Surrogate-model predictions

compound  space group  system  theory  result
HfZrO4  Pc  Se on O's site next to Y on Hf's site, an ordered alloy  ML-HSE06  binding energy (positive if they attract) (between neutral defects) 1.21 eV
zinc-blende BN  -  vacancy-Ti pair (V_N–Ti_B)  estimated HSE06  binding energy (positive if they attract) (Ti_B(+1) + v_N(+1) → Ti_B–v_N(+2)) 0.95 eV